Values estimated by a neural network for possibly hypothetical materials

With ML-r2SCAN, we obtain for Ca3Ti31VN41 [R-3m] a G-modulus of 139 GPa.